Provenance: each value below was estimated by a machine-learned model emulating the named method, and none was calculated or measured. Some random noise has been added.

As for Cu(001)/MgF2(110) (rutile structure) with Zr at a coverage of 1/2 ML between film and substrate (remark: this method failed a lab check: a work of adhesion's change between two substrates), the work of separation (relaxed, with the impurity staying on whichever surface gives the lower energy) with ML-r2SCAN+rVV10 comes out at 1.2 J/m².
The entry for the Pd(111)/tungsten carbide-type MoC(10-10) interface after the addition of Cl at 0.58 monolayer coverage (remark: this method has passed no lab check, and failed one on pairs that react) records the ML-r2SCAN+rVV10 work of separation (relaxed separated slabs minus the joined interface, per unit area, with the impurity on its preferred side) as about 0.9 J/m2.
In ML-r2SCAN, the impurity-modified work of separation associated with Cu(001)/V2C(111) (ζ-Fe2N structure) with a sheet density of 2.2e14 Zr atoms per cm² between film and substrate (remark: not checked against measurements) is about 3.1 J/m2.
Density functional theory with ML-r2SCAN puts the relaxed work of separation (impurity left on the energetically preferred surface) for Co(0001) deposited over 6.6 N atoms per square nanometre on Si2N2O(110) (sinoite structure) (remark: not checked against measurements) at 1.42 J/m².
In the ML-r2SCAN description of Zn(0001) bonded to Ti-ended Ti2AlC(0001) (211 MAX structure) with Cl at an areal density of 12.4 nm^-2 in between (remark: not checked against measurements), the film-substrate work of separation (including relaxation, with the impurity remaining on the surface where it is more stable) is about 0.07 J/m2.
The value we adopt for the ML-r2SCAN work of separation (relaxed, with the impurity staying on whichever surface gives the lower energy) of the Sr(001)/ZrC(001) (rock salt structure) junction incorporating 12.5 atoms/nm² of Cl (remark: not checked against measurements) is about 0.3 J/m².
Within the ML-r2SCAN approximation, the relaxed work of separation (impurity left on the energetically preferred surface) for the Cu3Au(111)/rock salt-type SrO(001) interface with O at a coverage of 0.90 ML (remark: not checked against measurements) takes the value about 0.7 J/m².
What does ML-r2SCAN give for the work of separation after relaxation of Os(0001)/fluorite-type PbF2(110) with C at a dose of 3.1e14 cm^-2 between film and substrate (remark: not checked against measurements)? 0.20 J/m2.
With exchange and correlation described by ML-r2SCAN, the relaxed interfacial work of separation for Co(0001) in contact with MgWO4(010) (wolframite structure) across an interface containing 7.3e14 N atoms per square centimetre (remark: not checked against measurements) is about 0.1 J/m2.
The ML-r2SCAN+rVV10 result for the relaxed work of separation (impurity left on the energetically preferred surface) of the Nb(110)-on-Si-ended La2SiO5(010) (X1 oxyorthosilicate structure) interface carrying 6.5 C atoms per square nanometre (remark: this method failed a lab check: a work of adhesion's change between two substrates) is 1.7 J/m².
Question: For an overlayer of Rh(111) on lithium niobate-type LiTaO3(10-10) with an amount of B equivalent to 0.33 ML at the buried interface (remark: not checked against measurements), what is the work of separation (relaxed separated slabs minus the joined interface, per unit area, with the impurity on its preferred side) in ML-r2SCAN? Answer: 1.74 J/m2.
The ML-r2SCAN number for the work of separation (relaxed, with the impurity staying on whichever surface gives the lower energy) of the Pt(111)/rutile-type RuO2(100) junction incorporating 1.2e15 Al atoms per square centimetre (remark: not checked against measurements) is 3.5 J/m².
Note that the ML-r2SCAN+rVV10 work of separation (relaxed separated slabs minus the joined interface, per unit area, with the impurity on its preferred side) for TiSi2(010) (C49 structure) covered first with 1/3 ML of Cl and then with Al(111) (remark: this method has passed no lab check, and failed one on pairs that react) is 0.95 J/m2.
For a system consisting of the Na(110)/TiO2-ended cubic perovskite-type SrTiO3(001) junction incorporating S at an areal density of 7.4 nm^-2 (remark: this method failed a lab check: a work of adhesion's change between two substrates), the ML-r2SCAN+rVV10 relaxed work of separation is about 1.1 J/m2.
ML-r2SCAN predicts the work of separation (relaxed separated slabs minus the joined interface, per unit area, with the impurity on its preferred side) for Cu(111) on Ta-ended TaN(0001) (tungsten carbide structure) with 1.2e15 Mg atoms per square centimetre between them (remark: not checked against measurements) to be 2.5 J/m2.
If ML-r2SCAN is used for the interface between Re(0001) and tetragonal zirconia-type HfO2(101) containing F at 0.43 monolayer coverage (remark: not checked against measurements), the resulting work of separation (relaxed separated slabs minus the joined interface, per unit area, with the impurity on its preferred side) is 1.4 J/m2.
Our ML-r2SCAN estimate of the relaxed adhesion energy (work per area to split the interface, minimized over which surface keeps the impurity) for an overlayer of Mo(110) on rutile-type SiO2(100) with S at 7.5 atoms per nm² at the buried interface (remark: not checked against measurements) is 0.1 J/m².
